These calculated values have been blurred a little, so none is exact

1. wurtzite BeO, Li at a Be site next to the Be vacancy: approximate HSE06 (remark: Li_Be–v_Be can rearrange into a lower defect) defect-pair binding energy for Li_Be(-1) + v_Be(+1) → Li_Be–v_Be(0) 0.91 eV
2. hafnon (HfSiO4), Y in place of one Hf atom beside a N_O substitution: approximate HSE06 (remark: N_O–Y_Hf(+4) may not be converged; the host may rearrange around N_O–Y_Hf(+4); N_O(+5) may not be converged; the host may rearrange around N_O(+5)) energy gain upon N_O(+5) + Y_Hf(-1) → N_O–Y_Hf(+4) 1.54 eV
3. ZnS, interstitial P atom with charge -1, zinc-blende: approximate r2SCAN energy barrier for diffusion (excluding formation) (in all three dimensions) 0.21 eV
4. In0.5Ga0.5As, with In and Ga in alternate (001) planes (the real alloy is mostly random), nearest-neighbour pair of the Zn_Ga substitutional defect and Sn at a site normally held by In: approximate HSE06 pair binding energy for a Fermi level at the conduction band's bottom 0.41 eV
5. SiGe, ordered as zinc blende (the real alloy is random), nearest-neighbor pair of substitutional P on the Ge sublattice and As at a Si site: approximate HSE06 (remark: As_Si–P_Ge(+2) can rearrange into a lower defect; As_Si–P_Ge can rearrange into a lower defect) complex binding energy, As_Si(+1) + P_Ge(+1) → As_Si–P_Ge(+2) -1.05 eV
6. monoclinic HfO2, Si at a Hf site next to a Ta atom occupying a Hf site: approximate HSE06 (remark: some electrons of Si_Hf–Ta_Hf(-2) may be the host's own) -1/-2 ionization level above the VBM 4.95 eV
7. α-quartz SiO2, B-on-Si substitution with an interstitial Na atom as its nearest neighbour: approximate HSE06 binding energy when E_F lies at the valence band's top 0.5 eV
8. Ru (space group P63/mmc), Si_Ru–V_Ru complex, hcp: approximate r2SCAN migration barrier (in all three dimensions) 1.55 eV
9. wurtzite GaN, nearest-neighbor pair of an extra, interstitial hydrogen atom and phosphorus in place of one nitrogen atom: approximate HSE06 energy of the +1/-1 transition above the valence band top 2.87 eV
10. anatase (TiO2), V_Ti vacancy beside substitutional Nb on the Ti sublattice: approximate HSE06 (remark: the host may rearrange around v_Ti(0)) binding energy (positive if they attract) (Fermi level at mid-gap) 0.57 eV
11. hexagonal La2O3, N substituting for O immediately neighbouring the Ge-on-La substitution: approximate HSE06 (remark: the host may rearrange around Ge_La–N_O(-2); some electrons of Ge_La–N_O(-4) may be the host's own) ε(-2/-4) − E_V 5.01 eV
12. hexagonal GeO2, Al_Ge-Al_Ge complex: approximate HSE06 (remark: the host may rearrange around Al_Ge–Al_Ge(0)) binding energy (positive if they attract) (between neutral defects) 1.1 eV
13. wurtzite ZnO (space group P63mc), Ag_Zn-Li_i complex: approximate HSE06 +1/0 level relative to the VBM 0.54 eV
14. 4H-SiC (space group P63mc), substitutional Ti on the Si site next to the Cl-on-C substitution: approximate HSE06 0/-1 charge-state transition energy above the VBM 2.52 eV
15. BAs (space group F-43m), Si interstitial in charge state +2, zinc-blende: approximate HSE06 (remark: In r2SCAN a form with the displaced host atom further from the guest, or the host further rearranged, lies up to 0.8 eV below the lowest compact form) activation energy for migration (in all three dimensions) 1.36 eV
16. ZrN, substitutional P on the N sublattice diffusing with a N vacancy, rock-salt: approximate r2SCAN long-range migration barrier (in all three dimensions) 4.18 eV
17. monoclinic ZrO2, N_O substitution beside La in place of one Zr atom: approximate HSE06 (remark: the host may rearrange around La_Zr–N_O(+5); La_Zr–N_O(+5) may not be converged; the host may rearrange around La_Zr–N_O(+4)) +5/+4 level relative to the VBM 1.07 eV
18. diamond cubic Si, In on the Si sublattice in the first coordination shell of one B atom in place of a host Si atom: approximate HSE06 binding energy for all-neutral constituents 0.28 eV
19. zinc-blende GaAs, substitutional B on the Ga sublattice next to N at an As site: approximate HSE06 (remark: B_Ga–N_As(-2) has rearranged away from the named sites) binding energy associated with B_Ga(0) + N_As(0) + 2 e⁻ → B_Ga–N_As(-2) 0.31 eV
20. crystalline InGaZnO4, with Ga and Zn ordered in rows, W on In's site next to interstitial H: approximate HSE06 (remark: at or just beyond a band edge in HSE06) transition level above valence band (+2/+1) 3.21 eV
21. alpha-SnO, single Sn vacancy in the first coordination shell of the Y_Sn substitutional defect: approximate HSE06 binding energy with the Fermi level at the conduction band's bottom 0.82 eV
22. HfZrO4 (space group Pc), Al_Zr-F_O complex, an ordered alloy: approximate HSE06 (remark: the host may rearrange around Al_Zr(+1)) binding energy (positive if they attract) (Fermi level at the host's own trapped hole's level) -0.15 eV
23. α-Al2O3, substitutional La on the Al sublattice: approximate HSE06 transition level for +1/0 relative to the VBM 0.81 eV
24. Si2N2O (space group Cmc21), Al_Si substitutional defect and C occupying one N site side by side: approximate HSE06 (remark: the host may rearrange around Al_Si–C_N(+2)) ε(+2/0) above the valence band maximum 0.74 eV